Estimated by a model fitted to DFT

Compound  Method  Remark  Work of separation [J/m²]
CsCl-type HoHg(110)/tetragonal HfO2(001) stack  estimated r²SCAN+rVV10  this method failed a lab check: work of separation  1.87
Pt3Sn(111) on LiYF4(112) (scheelite structure)  estimated r²SCAN+rVV10  this method failed a lab check: a work of adhesion's change between two substrates  0.45
cubic Ca(111)/orthorhombic W2C(101) stack  estimated r²SCAN+rVV10  -  2.56
bcc Mo(110)/hexagonal TaB2(0001) stack  estimated r²SCAN+rVV10  -  5.62
hexagonal Cr2AlC(0001)/tetragonal K2HgO2(110) stack  estimated r²SCAN+rVV10  this method failed a lab check: work of separation  2.58
orthorhombic NiSi(001)/cubic ScAs(100) stack  estimated r²SCAN+rVV10  -  1.58
Pnma IrSi(101) on I4/mmm In(110)  estimated r²SCAN+rVV10  -  2.04
cubic ScNiSb(100)/rock-salt MgO(100) stack  estimated r²SCAN+rVV10  -  0.89
monoclinic TaSe3(10-1)/orthorhombic V3B4(110) stack  estimated r²SCAN+rVV10  -  0.98
Pm-3m Ti3AlC(111) on Fm-3m SrS(100)  estimated r²SCAN+rVV10  this method failed a lab check: work of separation  1.05
Fm-3m NdSb(100) on P42/mnm MgTa2O6(100)  estimated r²SCAN+rVV10  this method failed a lab check: work of separation  1.15
M-LiTa3O8(010)/hexagonal GaN(10-10) stack  estimated r²SCAN+rVV10  -  2.07
cubic TiC(100)/rhombohedral NaHF2(11-20) stack  estimated r²SCAN+rVV10  this method failed a lab check: work of separation  0.68
Pm-3m MgAg(100) on Pnma IrGe(011)  estimated r²SCAN+rVV10  -  2.44
cubic ZrRu(110)/cubic YB12(110) stack  estimated r²SCAN+rVV10  -  4.35
cubic LaSn3(110)/cubic TaIr3(111) stack  estimated r²SCAN+rVV10  -  2.87
tetragonal CuAu(110)/tetragonal MoSi2(110) stack  estimated r²SCAN+rVV10  -  3.05
Pnma LaYO3(100) on F-43m LiAlGe(110)  estimated r²SCAN+rVV10  -  1.72
Pm-3m PdCu3(100) on Fm-3m CaSe(100)  estimated r²SCAN+rVV10  this method failed a lab check: work of separation  1.21
orthorhombic IrSi(101)/tetragonal MnO2(110) stack  estimated r²SCAN+rVV10  this method failed a lab check: work of separation  2.11
Mn5Si3-type Y5Si3(0001)/rhombohedral GaF3(0001) stack  estimated r²SCAN+rVV10  this method failed a lab check: work of separation  3.48
hexagonal Nb3S4(11-20)/D0a TaNi3(001) stack  estimated r²SCAN+rVV10  -  1.95
hexagonal Ru(0001)/β′-NbRu(111) stack  estimated r²SCAN+rVV10  -  4.9
TiO2(101) (I41/amd)/triclinic CaGe2O5(10-1) stack  estimated r²SCAN+rVV10  -  1.46
tetragonal InGaSb2(001) [zincblende (100)]/cubic NaF(100) stack  estimated r²SCAN+rVV10  -  0.36
trigonal CaZn2P2(0001)/hexagonal GaS(0001) stack  estimated r²SCAN+rVV10  -  0.27
hexagonal Ru(0001)/rhombohedral KYS2(10-11) stack  estimated r²SCAN+rVV10  this method failed a lab check: work of separation  1.34
tetragonal TiAl3(112)/monoclinic TaSb2(001) stack  estimated r²SCAN+rVV10  -  3.1
cubic LaRu2(111)/orthorhombic BaPdS2(110) stack  estimated r²SCAN+rVV10  this method failed a lab check: work of separation  1.75
Fm-3m MnO(100) on Fm-3m SnF3(100)  estimated r²SCAN+rVV10  -  0.83
Sr(001) on PdSi(011) (MnP structure)  estimated r²SCAN+rVV10  this method has passed no lab check, and failed one on pairs that react  2.12
tetragonal CdAs2(100)/orthorhombic Ca2Ge(001) stack  estimated r²SCAN+rVV10  -  1.65